A fitted model's guesses (not simulated directly):

Calculations on interstitial H in Sc2S3 [P-1] with ML-DFT-HSE06 (remark: further charges may be stable) yield a (+/0) thermodynamic transition level above the valence band edge of 2.1 eV.

Calculations on the TiN(001)–Rh(111) interface with ML-r2SCAN+rVV10 (remark: this method failed a lab check) yield a W<sub>sep</sub> of 3.1 J/m2.

Calculations on a nitrogen substitutional on tellurium in tetragonal In<sub>2</sub>Se<sub>2</sub>Te [I4<sub>1</sub>md] with ML-DD-RSH-CAM (remark: further charges may be stable) yield a (0/-) thermodynamic transition level above the valence band edge of 1.5 eV.

Calculations on a dilute Nb solute in Sn [Im-3m] with ML-DFT-r2SCAN yield a ΔH<sub>sol</sub> (elemental solute reference) of 1.5 eV.

With ML-HSE06+SOC, we obtain for an In<sub>0.25</sub>Ga<sub>0.75</sub>As<sub>0.875</sub>Sb<sub>0.125</sub>/In<sub>0.8125</sub>Al<sub>0.1875</sub>As<sub>0.875</sub>P<sub>0.125</sub> heterostructure grown on In<sub>0.6875</sub>Al<sub>0.3125</sub>P(001) (remark: this method failed a lab check) a valence-band offset (In<sub>0.25</sub>Ga<sub>0.75</sub>As<sub>0.875</sub>Sb<sub>0.125</sub> minus In<sub>0.8125</sub>Al<sub>0.1875</sub>As<sub>0.875</sub>P<sub>0.125</sub>) of 0.2 eV.

Calculations on double-layer LaOI with ML-r2SCAN+rVV10 (remark: this method failed a lab check) yield a work of separation W<sub>sep</sub> of 0.26 J/m2.

With ML-r2SCAN+rVV10 with HSE06 band edges, we obtain for the TaBO<sub>4</sub>(110) (I4<sub>1</sub>/amd)/BaMg<sub>2</sub>Sb<sub>2</sub>(0001) (P-3m1) heterojunction a valence-band offset (TaBO<sub>4</sub> minus BaMg<sub>2</sub>Sb<sub>2</sub>) of -4.7 eV.

With ML-DFT-r2SCAN, we obtain for Ga3GeRu2O10 [Ia-3] an estimated band-gap energy of 0.1 eV.